Surrogate-model predictions for known or invented materials (not calculations)

We ran ML-r2SCAN with hybrid band edges on the a-Sc0.8Tm0.2O1.5/SiGe interface (remark: a learned potential made the glass; this method failed a lab check; 4f levels left out) and found that its electron barrier is 2.1 eV. We ran ML-r2SCAN with hybrid band edges on the a-Sr0.7Y0.3O1.15/GaN interface (remark: a learned potential made the glass; this method failed a lab check) and found that its electron barrier is 1.2 eV. When the a-Zr0.6Nd0.4O1.8/4H-SiC interface is calculated with ML-r2SCAN with hybrid band edges (remark: a learned potential made the glass; this method failed a lab check; 4f levels left out), the electron barrier is 0.3 eV. When the a-MgO0.86La0.1/GaN interface is calculated with ML-r2SCAN with hybrid band edges (remark: a learned potential made the glass; this method failed a lab check), the electron barrier is 0.7 eV. We ran ML-r2SCAN with hybrid band edges on the a-Nb0.9Ga0.1O2.4/4H-SiC interface (remark: a learned potential made the glass; this method failed a lab check) and found that its electron barrier is -0.2 eV. When the a-ScYO3/SiGe interface is calculated with ML-r2SCAN with hybrid band edges (remark: a learned potential made the glass; this method failed a lab check), the electron barrier is 2.1 eV. When the a-Y0.7Al0.3O1.09N0.27/4H-SiC interface is calculated with ML-r2SCAN with hybrid band edges (remark: a learned potential made the glass; this method failed a lab check), the electron barrier is 0.2 eV. We ran ML-r2SCAN with hybrid band edges on the a-Si0.7Nb0.3S1.84N0.2/4H-SiC interface (remark: a learned potential made the glass; this method failed a lab check) and found that its electron barrier is 0.9 eV. We ran ML-r2SCAN with hybrid band edges on amorphous Si0.9Ge0.1S2 on 4H-SiC (remark: a learned potential made the glass; this method failed a lab check) and found that its electron barrier is 1.6 eV. We ran ML-r2SCAN with hybrid band edges on the a-Ti0.6Al0.4O1.8/GaN interface (remark: a learned potential made the glass; this method failed a lab check) and found that its electron barrier is 1.1 eV. We ran ML-r2SCAN with hybrid band edges on the a-Nb0.7Ga0.3O2.2/GaN interface (remark: a learned potential made the glass; this method failed a lab check) and found that its electron barrier is 1.0 eV. When the a-N2O5/Ga2AsSb interface is calculated with ML-r2SCAN with hybrid band edges (remark: a learned potential made the glass; this method failed a lab check), the electron barrier is 2.6 eV.